Estimated by a model fitted to DFT

Task: estimate the estimated HSE06 hybrid DFT result for the Li_Al–Sn_Al pair in corundum (Al₂O₃) (remark: shallow levels aren't counted).
Answer: Ec − ε(2+/+) 7.74 eV

Q: What does ML-estimated HSE06 hybrid DFT give for the Va_Ga–Nᵢ pair in wurtzite GaN?
A: The Eb for Va_Ga⁻ + Nᵢ⁺ ⇌ (Va_Ga–Nᵢ)⁰ (positive means attraction) is 4.23 eV.

Q: What does ML-r2SCAN meta-GGA give for Fᵢ diffusion in ordered zinc-blende InGaAs₂ (space group P4̄m2, no. 115) (1+ charge state)?
A: The migration barrier is 1 eV.

Q: What does ML-r2SCAN meta-GGA give for Snᵢ diffusion in zinc-blende GaSb (space group F4̄3m, no. 216) (2+ charge state)?
A: The migration barrier is 1.14 eV.

Task: estimate the surrogate HSE06 hybrid DFT result for the La_Hf–Niᵢ pair in monoclinic HfO₂ (remark: shallow levels aren't counted).
Answer: ε(-/2-) − Ev 5.49 eV

Q: What does surrogate HSE06 hybrid DFT give for the S_P–Zr_Ga pair in zinc-blende GaP (remark: shallow levels aren't counted)?
A: The ε(+/0) − Ev is 1.57 eV.

Task: estimate the surrogate r2SCAN meta-GGA result for Asᵢ diffusion in wurtzite ZnO (space group P6₃mc, no. 186) (1+ charge state).
Answer: migration barrier 0.86 eV

Q: What does ML-predicted HSE06 hybrid DFT give for N on Si's site next to Ru on C's site in 4H-SiC (space group P63mc)?
A: The Eb for N_Si⁺ + Ru_C⁺ ⇌ (N_Si–Ru_C)²⁺ (positive means attraction) is 2.21 eV.

Task: estimate the ML-estimated HSE06 hybrid DFT result for the Coᵢ–Nᵢ pair in Cu₂O (copper oxide) (space group Pn3̄m, no. 224) (remark: shallow levels aren't counted).
Answer: donor ionization energy (+/0) 1.02 eV

Task: estimate the ML-HSE06 hybrid DFT result for the C_O–Kᵢ pair in monoclinic ZrO₂ (space group P2₁/c, no. 14).
Answer: Eb for C_O⁰ + Kᵢ⁺ ⇌ (C_O–Kᵢ)⁺ (positive means attraction) 0.39 eV

Task: estimate the ML-estimated HSE06 hybrid DFT result for the Si_Ga–Naᵢ pair in cubic GaAs.
Answer: Eb for Si_Ga⁺ + Naᵢ⁺ ⇌ (Si_Ga–Naᵢ)²⁺ (positive means attraction) -0.37 eV

Q: What does ML-HSE06 hybrid DFT give for P migration by the interstitial mechanism in AlAs (space group F-43m) (zinc-blende, charge +1)?
A: The migration barrier is 0.87 eV.

Q: What does ML-estimated HSE06 hybrid DFT give for Fe on Si's site next to Sr on Si's site in α-quartz SiO2 (space group P3221) (remark: shallow levels aren't counted)?
A: The ε(+/0) − Ev is 1.15 eV.

Task: estimate the ML-HSE06 hybrid DFT result for the Fe_Zn–Si_O pair in InGaZnO₄ (indium gallium zinc oxide) (space group P2/m, no. 10) (ordered arrangement of the alloy atoms) (remark: shallow levels aren't counted).
Answer: ε(4+/2+) − Ev 1.31 eV

Q: What does ML-predicted HSE06 hybrid DFT give for Nb on Si's site next to interstitial Cu in HfSiO4 (space group I41/amd)?
A: The Eb for Nb_Si⁻ + Cuᵢ⁻ ⇌ (Nb_Si–Cuᵢ)²⁻ (positive means attraction) is 1.06 eV.

Task: estimate the surrogate HSE06 hybrid DFT result for Moᵢ diffusion in bixbyite In₂O₃ (space group Ia3̄, no. 206) (6+ charge state).
Answer: migration barrier 1.67 eV